These calculated values have been blurred a little, so none is exact

Task: estimate the approximate DFT-HSE06 result for the V_{Si}-Bi_{Si} associate in diamond cubic Si (space group Fd3̄m).
Answer: transition level above valence band (0/-1) 0.77 eV

Q: What does approximate DFT-HSE06 give for C on O's site next to Zr on Hf's site in HfO2 (space group Pca21)?
A: The transition level above valence band (+1/-2) is 2.84 eV.

Q: What does approximate DFT-r2SCAN give for Se migration by the vacancy mechanism in WS2 (space group P63/mmc) (bulk 2H, on S's site, paired with a vacancy of S, charge 0) (remark: At the highest saddle the closed shell isn't the lowest electronic state; If the spin changes on the way, to 2 unpaired electrons, the barrier in r2SCAN could be as low as 3.18 eV; If the spin changes on the way, to 2 unpaired electrons, the barrier in HSE06 could be as low as 3.23 eV)?
A: The migration barrier (within the (0 0 1) plane) is 3.72 eV.

Task: estimate the approximate DFT-r2SCAN result for oxygen-vacancy-assisted migration of oxygen-site carbon in bixbyite In₂O₃ (neutral) (remark: r2SCAN's barrier changed by -0.36 eV from the smaller supercell to the larger, so it may not be converged in the cell's size).
Answer: migration barrier (at least along [1 1 1]) 1.71 eV

Q: What does approximate DFT-HSE06 give for the Hᵢ-La_{Sr} associate in antiferrodistortive SrTiO₃ (remark: sensitive to the host's soft mode; the perfect host can distort, which the reference lacks)?
A: The binding energy (positive if they attract) (between neutral defects) is 0.43 eV.

Q: What does approximate DFT-r2SCAN give for Al migration by the interstitial mechanism in ZnS (space group F-43m) (zinc-blende, charge +1)?
A: The migration barrier (in all three dimensions) is 1.21 eV.

Q: What does approximate DFT-HSE06 give for the Li_{Zn}-Cl_{O} associate in B4 ZnO (remark: a level of Li_Zn(0) may be missing; Li_Zn probably holds its hole too weakly here)?
A: The binding energy (positive if they attract) (between neutral defects) is 3.43 eV.

Q: What does approximate DFT-HSE06 give for the Hᵢ-W_{Hf} associate in HfZrO₄ (space group Pc) (ordered alloy)?
A: The transition level above valence band (+2/+1) is 2.86 eV.

Task: estimate the approximate DFT-HSE06 result for the P_{Si}-B_{C} associate in zinc blende SiC.
Answer: binding energy (positive if they attract) (between neutral defects) 2.93 eV

Task: estimate the approximate DFT-HSE06 result for the Ti_{Al}-Ca_{Al} associate in alpha-Al₂O₃ (space group R3̄c).
Answer: binding energy (positive if they attract) (Fermi level at the conduction band's bottom) -0.55 eV

Q: What does approximate DFT-HSE06 give for the F_{N}-C_{N} associate in wurtzite GaN (space group P6₃mc)?
A: The transition level above valence band (+1/-1) is 2.85 eV.

Q: What does approximate DFT-r2SCAN give for Cᵢ diffusion in α-quartz SiO₂ (neutral) (remark: The r2SCAN search in 72 sites also met a path whose top is at only about 2.5 eV; The lowest form's or the saddle's largest moves, in the smaller cell and then in HSE06, add up to over 0.8 Å, so HSE06's value is less sure)?
A: The migration barrier (in all three dimensions) is 3.62 eV.

Task: estimate the approximate DFT-HSE06 result for the Hᵢ-Hᵢ associate in sinoite (Si₂N₂O).
Answer: binding energy (positive if they attract) (Fermi level at the valence band's top) -0.64 eV

Q: What does approximate DFT-HSE06 give for Si on La's site next to a vacancy of O in hexagonal La2O3 (space group P-3m1)?
A: The transition level above valence band (-1/-2) is 4.6 eV.

Q: What does approximate DFT-HSE06 give for the Zr_{Al}-Zr_{Al} associate in wurtzite AlN (space group P6₃mc)?
A: The transition level above valence band (0/-1) is 5.37 eV.

Task: estimate the approximate DFT-r2SCAN result for Snᵢ diffusion in bulk 2H-WSe₂ (+2 charge state) (remark: r2SCAN's barrier changed by -0.26 eV from the smaller supercell to the larger, so it may not be converged in the cell's size).
Answer: migration barrier (within the (0 0 1) plane) 1.64 eV